Estimated by a model fitted to DFT

* NiSb(0001) [P6_3/mmc]/TaAs(103) [I4_1md] junction: estimated r²SCAN+rVV10 work per unit area to separate the interface into two free surfaces 2.86 J m⁻²
* P63/m Nb3Se4(10-10) on R-3m PtCoO2(01-12): estimated r²SCAN+rVV10 work per unit area to separate the interface into two free surfaces 1.54 J m⁻²